* Zr2Ni3 in Cmce: ML-r²SCAN shear modulus 42.0 GPa
* Ti5S in C2/m: ML-r²SCAN predicted band gap 0.00 eV
* tetragonal indium germanide InGe in P4/mmm, tetragonal: ML-r²SCAN formation energy 0.25 eV/atom
* tetragonal Ti2Au2Cu2GaAl in P-4m2, tetragonal: ML-r²SCAN bulk modulus 152 GPa
* orthorhombic Y5IrBi2 intermetallic in Pnma, orthorhombic: ML-r²SCAN, quasi-harmonic to first order mean linear thermal expansion at 300 K by r2SCAN 11.5 10⁻⁶/K
* Ca2RhSbO6 in P21/c: ML-r²SCAN mean electron effective mass 1.47 m_e
* MgAgSn6 in P-4c2: ML-r²SCAN shear modulus 10.4 GPa
* crystalline IrNi deposited on amorphous HfO2: ML-r²SCAN (remark: a learned potential made the glass) unrelaxed work of separation 1.56 J/m²